# Properties predicted by machine learning for known or invented materials

ML-DFT (r2SCAN) run on monoclinic Gd2Sc3In3Bi4O18 (P21/c) finished: K0 = 139 GPa
ML-DFT (r2SCAN) run on monoclinic Sr3C3S (Cm) finished: K0 = 49.4 GPa